film of NbSi2(10-10) on Bi2Se3(0001) | ML-r2SCAN+rVV10 with HSE06 band edges (remark: this method failed a lab check) | electron barrier -0.7 eV